# Estimates from a network trained on simulations

Calculations on tetragonal La$_5$Au$_4$Zn in #123 with ML-r²SCAN yield an interband ε2 (0.5 eV) of 50.
With ML-r²SCAN, we obtain for orthorhombic Na$_2$IrN in #63 an interband ε2 (0.5 eV) of 16.3.
Calculations on orthorhombic Y$_3$Ag$_4$Pd$_4$ in #71 with ML-r²SCAN yield an interband ε2 (0.5 eV) of 76.
With ML-r²SCAN, we obtain for hexagonal Mg$_3$Zn$_3$Ga$_2$ in #189 an interband ε2 (0.5 eV) of 86.